Within ML-r2SCAN meta-GGA, orthorhombic TlBrO4 [Pnma, #62] (remark: without LO-TO splitting) is found to have a highest-frequency Γ mode without LO–TO splitting of 910 cm^-1. amorphous strontium hafnium oxide (Hf/(Sr+Hf) = 0.44) was studied in ML-r²SCAN+rVV10 (remark: a learned potential made the glass), where its Young modulus equals 78 GPa. Within ML-r2SCAN meta-GGA, triclinic Hg2OS [P1, #1] is found to have a bulk modulus B of 24.0 GPa. Within ML-r²SCAN+rVV10, amorphous tellurium lanthanum scandium oxide (La/(Te+La+Sc) = 0.3, Sc/(Te+La+Sc) = 0.2) (remark: a learned potential made the glass) is found to have an energy of formation from the elements of -2.37 eV/atom. Si6O7Br10 [P21/m] was studied in ML-r²SCAN+rVV10, where its effective mass of electrons equals 0.56 mₑ. The (11-1) facet of monoclinic Cd3I2 [C2/m, #12] was studied in ML-r2SCAN meta-GGA, where its IP equals 5.23 eV. Within ML-HSE06+D3, orthorhombic IrSbS3 [Pnma, #62] is found to have a low-frequency dielectric constant of 28.4. CuZn(110) on ZnTiO3(10−14) (ilmenite structure) was studied in ML-r²SCAN+rVV10 with HSE06 band edges, where its electron Schottky barrier equals 1.29 eV. the interface of KTaO3 with Sr0.5Pb0.5Zr0.5Sn0.5O3 on PrScO3(001) was studied in an ML model of a dielectric-dependent hybrid + SOC (remark: this method failed a lab check), where its conduction-band edge of Sr0.5Pb0.5Zr0.5Sn0.5O3 above that of KTaO3 equals 1.30 eV. orthorhombic Na2HVO3·5H2O [Pmn2_1, #31] was studied in ML-HSE06 hybrid DFT, where its estimated bandgap equals 5.49 eV. Pa-3 PdAs2(100) on F-43m CdSe(100) was studied in ML-r²SCAN+rVV10 with HSE06 band edges (remark: this method failed a lab check), where its electron Schottky barrier equals 0.35 eV. triclinic C14H16Cl2O2 [P-1, #2] was studied in ML-r²SCAN+rVV10, where its hole effective mass m_h* equals 6.9 mₑ.